Estimates from a network trained on simulations for materials that may not exist

## orthorhombic BaGeO₃(001)/hexagonal CdSe(10-10) heterointerface
ML-r2SCAN+rVV10 with HSE06 band edges results
valence-band edge of the film above that of the substrate: -1.91 eV

## cubic ZnS(110)/tetragonal CdZnTe₂(001) [zincblende (100)] heterointerface
ML-r2SCAN+rVV10 with HSE06 band edges results
valence-band edge of the film above that of the substrate: -1.53 eV

## tetragonal LiOH(001)/rhombohedral CdCl₂(0001) heterointerface
ML-r2SCAN+rVV10 with HSE06 band edges results
valence-band edge of the film above that of the substrate: 2.80 eV

## monoclinic BiSe₂(10-1)/hexagonal CaIn₂P₂(10-10) heterointerface
ML-r2SCAN+rVV10 with HSE06 band edges results
valence-band edge of the film above that of the substrate: -1.33 eV